Estimates for ideal, clean interfaces

{"compound": "Pd(111)/Ca-terminated CaSnO₃(010)", "method": "ML-estimated r2SCAN+rVV10", "remark": "this method failed a lab check: a work of adhesion's change between two substrates", "work of separation W_sep [J m⁻²]": 1.18}
{"compound": "tetragonal MoO₂(001)/cubic Mo₃Ge(100) interface", "method": "ML-estimated r2SCAN+rVV10", "work of separation W_sep [J m⁻²]": 3.36}